Within ML-HSE06+SOC, the junction between AlAs and In₀.₅Al₀.₅As₀.₆₂₅P₀.₃₇₅, pseudomorphic on AlP(001) (remark: this method failed a lab check) is found to have a band offset VBM(first layer) − VBM(second layer) of -0.3 eV.
Within ML-HSE06+SOC, the junction between InAs and In₀.₃₇₅Ga₀.₆₂₅As, pseudomorphic on InP(001) (remark: this method failed a lab check) is found to have a band offset VBM(first layer) − VBM(second layer) of 0.1 eV.